Crystal; Space group; System; Method; Remark; (0/+) CTL above the VBM [eV]
trigonal ordered Mg0.125Zn0.875O; P3m1; point defect Al_Zn; ML-r2SCAN with HSE06 band edges; further charges may be stable; 2.8
cubic ordered Zn0.75Mg0.25S; P-43m; point defect S_Zn; ML-r2SCAN with HSE06 band edges; further charges may be stable; 0.8
MgCd4Te5; I-4m2; I on Te's site; ML-DFT-HSE06; further charges may be stable; 1.9
NiO2; P-3m1; interstitial H; ML-DFT-HSE06; further charges may be stable; 1.5
monoclinic Na5In2SbTe4S4; P2; point defect Cl_S; ML-DFT-HSE06; further charges may be stable; 1.1
tetragonal Al2NP; P-4m2; point defect P_Al; ML-DFT-HSE06; further charges may be stable; 1.3
tetragonal Ag2BeSnO4; I-4; point defect O_i; ML-DFT-HSE06; further charges may be stable; 0.6
monoclinic Er2TeS2; P2_1/c; point defect Te_S; ML-DFT-HSE06; "further charges may be stable; 4f levels left out"; 0.1
HgCdS2; Pmn21; In on Cd's site; ML-DFT-HSE06; further charges may be stable; 1.2
Ag3TaSe2S2; Cmm2; Ag on Ta's site; ML-r2SCAN+rVV10 with HSE06 band edges; further charges may be stable; 0.2
orthorhombic TaI2Cl2; Immm; point defect Se_Cl; ML-DFT-HSE06; further charges may be stable; 0.5
monoclinic Hf2TiS6; C2/m; point defect H_i; ML-DFT-HSE06; further charges may be stable; 1.1
cubic TiFeIrAl; F-43m; point defect Cr_Ti; ML-r2SCAN with HSE06 band edges; further charges may be stable; 0.2
monoclinic C9H5N3; P2_1/c; point defect Si_N; ML-DFT-HSE06; further charges may be stable; 0.7
rhombohedral MgAlSbS; R3m; point defect S_Sb; ML-DD-RSH-CAM; further charges may be stable; 1.6
Sc2(CN2)3; R-3c; O on N's site; ML-r2SCAN with HSE06 band edges; further charges may be stable; 3.3
orthorhombic Ca2Si (dicalcium silicide); Pnma; point defect Gd_Ca; ML-r2SCAN with HSE06 band edges; "further charges may be stable; 4f levels left out"; 0.7
orthorhombic RbSrPO4 (rubidium strontium orthophosphate); Pnma; point defect P_Sr; ML-r2SCAN with HSE06 band edges; further charges may be stable; 3.9
monoclinic LaTa3O9; C2/m; point defect Zn_Ta; ML-DD-RSH-CAM; further charges may be stable; 1.4
monoclinic ZnHg2Te3; Cc; point defect Te_Zn; ML-r2SCAN with HSE06 band edges; further charges may be stable; 0.3
YKO2; P63/mmc; interstitial K; ML-DD-RSH-CAM; further charges may be stable; 7.0
monoclinic Ca2GeO4 (dicalcium germanate); P2_1/c; point defect V_Ge; ML-r2SCAN with HSE06 band edges; further charges may be stable; 2.1
ullmannite-type BiIrSe; -; point defect P_Se; ML-DD-RSH-CAM; further charges may be stable; 0.2
PtAs2; Pa-3; Sn on As's site; ML-DFT-HSE06; further charges may be stable; 0.0
In2TiO5; Pnma; Ni on In's site; ML-r2SCAN with HSE06 band edges; further charges may be stable; 1.3
La2MgGeO6; R-3; Ba on La's site; ML-r2SCAN with HSE06 band edges; further charges may be stable; 0.7
Cu2SnO5; P63/mmc; F on O's site; ML-r2SCAN with HSE06 band edges; further charges may be stable; 1.3
orthorhombic ordered In0.4Al0.6As; Cmc2_1; point defect Si_Al; ML-r2SCAN with HSE06 band edges; further charges may be stable; 1.8
triclinic PbTh(PO4)2; P-1; point defect H_i; ML-DFT-HSE06; further charges may be stable; 4.0
trigonal Mg3Ga10As12; P3m1; point defect V_As; ML-DD-RSH-CAM; further charges may be stable; 0.9
Y25GaO39; P1; Y on Ga's site; ML-r2SCAN with HSE06 band edges; further charges may be stable; 0.7
tetragonal ordered Ge0.25Si0.75; P-4m2; point defect Sb_Ge; ML-DFT-HSE06; further charges may be stable; 0.9